A fitted model's guesses for known or invented materials:

trigonal NaYMg2S4 (P-3m1) | ML-r2SCAN meta-GGA | effective mass of electrons: 0.63 m0
monoclinic ordered Ba2AuAs0.5P0.5 (P2/m) | ML-r2SCAN meta-GGA | effective mass of electrons: 0.37 m0
monoclinic MgSi2Te3WO16 (P2) | ML-r2SCAN+U | effective mass of electrons: 1.30 m0
trigonal Ra3CoTa2O9 (P-3m1) | ML-r2SCAN+U | effective mass of electrons: 1.62 m0
tetragonal AgIn2PSe2 (I-4m2) | ML-r2SCAN+rVV10 | effective mass of electrons: 0.071 m0
Rb2NbI4Cl2 (C2/m) | ML-r2SCAN+rVV10 | effective mass of electrons: 3.2 m0
monoclinic Rb2W(O2)4 (P21/c) | ML-r2SCAN meta-GGA | effective mass of electrons: 22.5 m0
orthorhombic Cs2Al(SO4)F3 (Pbcn) | ML-r2SCAN meta-GGA | effective mass of electrons: 0.49 m0